{"compound": "Os(0001) on LaAlO3(10−14) (rhombohedral perovskite structure)", "method": "ML-r2SCAN+rVV10", "remark": "this method failed a lab check", "W_sep [J/m2]": 1.4}
{"compound": "HfMn2C (hafnium manganese carbide)", "space_group": "P4_2nm", "method": "ML-r2SCAN", "modulus of rigidity (G) [GPa]": 102}
{"compound": "Sr2Ag2Ge", "space_group": "C2/m", "system": "(20-1) surface", "method": "ML-r2SCAN", "surface energy σ [J/m2]": 0.5}
{"compound": "TiWSi2 (titanium tungsten silicide)", "space_group": "P-6m2", "method": "ML-r2SCAN", "E_form [eV per atom]": -0.4}
{"compound": "single-layer WS2 on a ZrTe2 electrode", "method": "ML-r2SCAN+rVV10", "work of separation without relaxation [J/m2]": 0.3}
{"compound": "melt-quenched amorphous Te61N14H14Ta11 (density 2.000 g/cm³)", "method": "ML-r2SCAN+rVV10", "remark": "a learned potential made the glass", "E [GPa]": 30}
{"compound": "Yb3SnO (ytterbium tin oxide)", "space_group": "Pm-3m", "system": "(1 0 0) facet", "method": "ML-r2SCAN", "r²SCAN adsorption energy of O [eV]": -3.2}
{"compound": "Sc3Se4 (scandium selenide)", "space_group": "C2/m", "method": "ML-r2SCAN, quasi-harmonic to first order", "r2SCAN-calculated average linear thermal expansivity at T = 300 K [ppm/K]": 13}